Q: What does ML-r2SCAN meta-GGA give for Ba2Zn15HgRu [R-3m]?
A: The αs (opaque sample) is 32.2 %.

Q: What does ML-r2SCAN meta-GGA give for orthorhombic Co5Cu2Sb [Pbam, orthorhombic]?
A: The αs (opaque sample) is 34.9 %.

Task: estimate the ML-r²SCAN+rVV10 result for orthorhombic Y13Pt3Se9S3 [Cmcm, orthorhombic].
Answer: αs (opaque sample) 55.6 %

Q: What does ML-r2SCAN meta-GGA give for Cr2PtB2 [Immm]?
A: The αs (opaque sample) is 43.8 %.

Task: estimate the ML-r2SCAN meta-GGA result for tetragonal Hf2Zr2AgGe3 [I41/amd, tetragonal].
Answer: αs (opaque sample) 47.9 %

Task: estimate the ML-r2SCAN meta-GGA result for tetragonal NbRh9Ni2 [P4/mmm, tetragonal].
Answer: αs (opaque sample) 24.6 %

Task: estimate the ML-r2SCAN meta-GGA result for hexagonal Zr3NiPtAuGa3 [P-6, hexagonal].
Answer: αs (opaque sample) 43.7 %

Task: estimate the ML-r2SCAN meta-GGA result for orthorhombic HfGa2 [Imma, orthorhombic].
Answer: αs (opaque sample) 43.0 %

Task: estimate the ML-r2SCAN meta-GGA result for rhombohedral LaMg4Sc6Nb2Ir2 [R-3m, rhombohedral].
Answer: αs (opaque sample) 39.1 %

Task: estimate the ML-r2SCAN meta-GGA result for orthorhombic Ba3Cu2Ge6Au4 [Immm, orthorhombic].
Answer: αs (opaque sample) 42.7 %

Task: estimate the ML-r2SCAN meta-GGA result for hexagonal TcGe [P6/mmm, hexagonal].
Answer: αs (opaque sample) 42.7 %

Task: estimate the ML-r2SCAN meta-GGA result for rhombohedral Ca3Ni6AuB2 [R-3m, rhombohedral].
Answer: αs (opaque sample) 40.4 %